Surrogate-model predictions for real and hypothetical materials (not simulated directly)

At the ML-r2SCAN+rVV10 level, amorphous In46Ga42Sn12 oxide (remark: a learned potential made the glass) shows a density ρ of 6.3 g cm⁻³.
At the ML-GW (G0W0@HSE06) level, triclinic FeAgSn2F10·2H2O (P1) shows a predicted Eg of 5.4 eV.
According to ML-DFT (r2SCAN), Al0.63Si0.37O0.932N0.502 glass (remark: a learned potential made the glass) has a formation energy per atom of -2.3 eV per atom.
At the ML-DD-RSH-CAM level, Zn-site In in tetragonal zinc cyanamide (I-42d) (remark: further charges may be stable) shows a (1+/0) CTL above the VBM of 4.5 eV.